Values estimated by a neural network for known or invented materials:

1L-GaTe/nickel disilicide (110) interface by ML-r²SCAN+rVV10 => unrelaxed work of separation 0.3 J/m²
1L-PtTe2/gold(110) interface by ML-r²SCAN+rVV10 => unrelaxed work of separation 1.1 J/m²
1L-MoSSe (S side down)/iridium(111) interface by ML-r²SCAN+rVV10 => unrelaxed work of separation 1.4 J/m²
monolayer MoTe2 on Pd(100) by ML-r²SCAN+rVV10 => unrelaxed work of separation 1.7 J/m²
monolayer Bi2Se3 on Co(0001) by ML-r²SCAN+rVV10 => unrelaxed work of separation 1.9 J/m²
monolayer SnSe on ZrSiS by ML-r²SCAN+rVV10 => unrelaxed work of separation 0.4 J/m²
1L-GaTe/zirconium silicon telluride interface by ML-r²SCAN+rVV10 => unrelaxed work of separation 0.2 J/m²
1L-InSe/hafnium nitride (100) interface by ML-r²SCAN+rVV10 => unrelaxed work of separation 2.2 J/m²
1L-MoS2/zinc(10-10) interface by ML-r²SCAN+rVV10 => unrelaxed work of separation 0.4 J/m²
monolayer PbI2 on CoSi2(110) by ML-r²SCAN+rVV10 => unrelaxed work of separation 0.2 J/m²
monolayer GaS on Ga(010) by ML-r²SCAN+rVV10 => unrelaxed work of separation 0.2 J/m²
1L-BiOBr/1T-TaSe2 interface by ML-r²SCAN+rVV10 => unrelaxed work of separation 0.2 J/m²
1L-WSi2N4/copper(111) interface by ML-r²SCAN+rVV10 => unrelaxed work of separation 0.4 J/m²
1L-MoSe2/zirconium nitride (100) interface by ML-r²SCAN+rVV10 => unrelaxed work of separation 1.1 J/m²
1L-SnSe2/tungsten(110) interface by ML-r²SCAN+rVV10 => unrelaxed work of separation 6.3 J/m²
1L-ZrS2/PdBi2 interface by ML-r²SCAN+rVV10 => unrelaxed work of separation 0.5 J/m²
1L-PtTe2/tin(101) interface by ML-r²SCAN+rVV10 => unrelaxed work of separation 0.5 J/m²
1L-GaTe/cobalt disilicide (111) interface by ML-r²SCAN+rVV10 => unrelaxed work of separation 0.3 J/m²
1L-antimonene/ruthenium(11-20) interface by ML-r²SCAN+rVV10 => unrelaxed work of separation 4.7 J/m²
1L-SnSe/iridium oxide (110) interface by ML-r²SCAN+rVV10 => unrelaxed work of separation 2.5 J/m²
1L-BiOI/magnesium(0001) interface by ML-r²SCAN+rVV10 => unrelaxed work of separation 0.3 J/m²
1L-Bi2Te3/tin(100) interface by ML-r²SCAN+rVV10 => unrelaxed work of separation 0.4 J/m²
1L-MoSi2N4/cobalt disilicide (110) interface by ML-r²SCAN+rVV10 => unrelaxed work of separation 0.3 J/m²
1L-ZrNCl/tungsten disilicide (110) interface by ML-r²SCAN+rVV10 => unrelaxed work of separation 0.4 J/m²